# Surrogate-model predictions for materials that may not exist

With ML-r2SCAN meta-GGA, we obtain for Nd2SmPa3O12 [Fddd] a static relative permittivity of 23.
With ML-HSE06+SOC, we obtain for Hg0.6875Mg0.3125S/In0.75Al0.125Ga0.125As0.0625P0.9375 on MgS0.3125Se0.6875(001) (remark: this method failed a lab check) a hole barrier from Hg0.6875Mg0.3125S into In0.75Al0.125Ga0.125As0.0625P0.9375 of -0.5 eV.
Calculations on K11Bi5O11 [Cm] (at T = 300 K) with ML-r2SCAN meta-GGA yield an isotope-pure lattice thermal conductivity (LTC) of 0.7 W m⁻¹ K⁻¹.
With ML-r²SCAN+U, we obtain for the interchange of one Mo atom and one Gd atom in Gd2MoO5 [Pnma] (charge: 0) a total energy change on exchanging the positions of two nearby atoms of 2.5 eV.
Calculations on a Ge antisite on the Si site in ordered Ge0.5Si0.5O2 [P3_121] (growth conditions giving the lowest defect formation energy) with ML-r²SCAN with HSE06 band edges (remark: further charges may be stable) yield a defect formation energy at mid-gap of 0.2 eV.
With ML-r²SCAN+rVV10, we obtain for C16H14N4S2 [P21/c] a predicted electronic band gap of 2.7 eV.
With ML-r²SCAN+rVV10, we obtain for amorphous Hf0.57La0.22Zr0.15Y0.06O1.86 (remark: a learned potential made the glass) a dens. of 7.8 g/cm^3.
Calculations on the (100) facet of Cs3Te3AsP [P2_1] with an ML model of the study of adsorption in HSE06+D4 (starting from r²SCAN's structures) yield an energy change on hydrogen adsorption using the HSE06 hybrid functional with Grimme's D4 dispersion of 0.2 eV.
Calculations on Sc3Ag8 [C2/m] with ML-r2SCAN meta-GGA yield a plasma frequency of 3.6 eV.
Calculations on the BaxSr1−xHfO3 (x = 0.5)–SrHfO3 heterointerface, strained to PbSnO3 (001) with an ML model of a dielectric-dependent hybrid+SOC (remark: this method failed a lab check) yield a hole barrier from Ba0.5Sr0.5HfO3 into SrHfO3 of 0.0 eV.
With ML-HSE06+SOC, we obtain for In0.6875Ga0.3125As0.8125P0.1875/Al0.75Ga0.25As0.375P0.625 on In0.277Al0.723As(110) (remark: this method failed a lab check) a hole barrier from In0.6875Ga0.3125As0.8125P0.1875 into Al0.75Ga0.25As0.375P0.625 of 0.6 eV.
With ML-r²SCAN, from the Fermi surface, we obtain for Co3PdGa4 [R3] a ⟨ħω_p⟩ of 2.5 eV.
With ML-r2SCAN meta-GGA, we obtain for Zr6Ag5B10N6O12 [C2/m] a room-temperature resistivity of 29 μΩ-cm.
Calculations on CsAl12 [I-42m] with ML-r2SCAN meta-GGA yield a bulk elastic modulus of 62 GPa.
With ML-r²SCAN+rVV10 with HSE06 band edges, we obtain for Pnma Ca2SiO4(100) on P63mc ZnO(0001)B, fit 2 a hole barrier from Ca2SiO4 into ZnO of -0.7 eV.
With ML-r²SCAN+rVV10, we obtain for LaTiBi3O8 [P2_1] (remark: without LO-TO splitting) a highest optical phonon frequency at Γ of 783 cm⁻¹.
With ML-r2SCAN meta-GGA, we obtain for Ca2Ni3MgAs4 [P-4m2] a shear modulus G of 41 GPa.
Calculations on Ru2TiGa [Fm-3m] with ML-r2SCAN meta-GGA (remark: without LO-TO splitting) yield a highest optical phonon frequency at Γ of 252 cm⁻¹.
Calculations on interstitial Po in Ba4PoO9 [Pc] with ML-HSE06 hybrid DFT (remark: further charges may be stable) yield a transition level ε(+1/0) measured from the VBM of 2.0 eV.
With ML-r2SCAN meta-GGA, we obtain for La2AlGe2 [C2/m] a shear modulus G of 41 GPa.
Calculations on MgPt2Al2 [Pmmn] with ML-r2SCAN meta-GGA yield a plasma frequency of 6.2 eV.
With ML-r²SCAN with HSE06 band edges, we obtain for C49-TiSi2 in contact with AlN (0001) (remark: this method failed a lab check) a Φ_Bn of 2.6 eV.
Calculations on BeZn4Se5 [I-4] with ML-HSE06 with spin-orbit coupling where it matters, over all directions yield an electron band mass of 0.16 m_e.
Calculations on the LaInO3–BiScO3 heterointerface, strained to BiSc0.25In0.75O3 (001) with an ML model of a dielectric-dependent hybrid+SOC (remark: this method failed a lab check) yield a hole barrier from LaInO3 into BiScO3 of -0.6 eV.